Formula  Space group  System  Functional  Migration barrier [eV]
O₈Sn₆Ti  F4̄3m, cubic  interstitial Sn (Snᵢ) diffusion, ion charge: 3, path: the easiest  ML-r²SCAN on a learned potential's paths  0.58